Machine-learning estimates, not calculations

Compound & Space group & Case & Functional & Remark & Result \\
\hline
zircon-type ZrSiO4 & - & Na on the Zr site paired with substitutional Sr on the Si sublattice & ML-HSE06 & shallow levels aren't counted & transition level for -4/-5 relative to the VBM 3.54 eV \\
bixbyite In2O3 & - & S occupying one O site and Ca substituting for In side by side & estimated HSE06 & - & complex binding energy with E_F at the host's own trapped hole's level 2.34 eV \\
α-Al2O3 & - & nearest-neighbour pair of La substituting for Al and one Nb atom in place of a host Al atom & estimated HSE06 & - & complex binding energy, La_Al(+1) + Nb_Al(+2) → La_Al–Nb_Al(+3) -0.23 eV \\
GeO2 & P42/mnm & vanadium migration by the interstitial mechanism, rutile, charge +2 & surrogate DFT-r2SCAN & - & migration barrier 1.15 eV \\
monoclinic ZrO2 & - & lanthanum replacing a zirconium atom next to an extra, interstitial carbon atom & estimated HSE06 & - & binding energy (attraction positive) for La_Zr(-1) + C_i(0) → La_Zr–C_i(-1) 0.46 eV \\
hexagonal GaN & - & 1NN complex of the Cl interstitial with Be on the Ga sublattice & ML-estimated HSE06 & - & binding energy with pair and constituents neutral 3.73 eV \\
ZnSe & - & Ge_int [+1], zinc-blende & ML-estimated r2SCAN & - & migration energy 0.63 eV \\
rock-salt MgO & - & P atom at an interstitial site [+5] & surrogate HSE06 & - & long-range migration barrier 3.23 eV \\
HfO2 & - & +2 state of Pd_int, monoclinic & ML-predicted HSE06 & - & activation energy for migration 3.77 eV \\
Si2N2O & Cmc21 & +4 state of Ti interstitial, orthorhombic & surrogate HSE06 & - & migration barrier 1.19 eV \\
diamond cubic Si & - & Be on Si's site next to N on Si's site & ML-HSE06 & - & association energy for Be_Si(-2) + N_Si(+1) → Be_Si–N_Si(-1) 1.7 eV \\
β-Si3N4 & - & nearest-neighbour configuration of an extra Li atom between lattice sites and Sb substituting for Si & surrogate HSE06 & shallow levels aren't counted & transition level above valence band (0/-2) 4.5 eV \\